A fitted model's guesses for known or invented materials (not first-principles results).

Calculations on rhombohedral EuGe7Ir3 [R-3c] with ML-r2SCAN meta-GGA yield a N(EF) of 0.347 per eV per atom.

Calculations on orthorhombic NbTiZr [Imma] with ML-r2SCAN+rVV10 yield a N(EF) of 1.46 per eV per atom.

With ML-r2SCAN meta-GGA, we obtain for tetragonal GeSi3Ta2 [P4/nmm] a N(EF) of 0.235 per eV per atom.

Calculations on orthorhombic CdCo4Sb4Te24Zn7 [Pmc2_1] with ML-r2SCAN+rVV10 yield a N(EF) of 0.159 per eV per atom.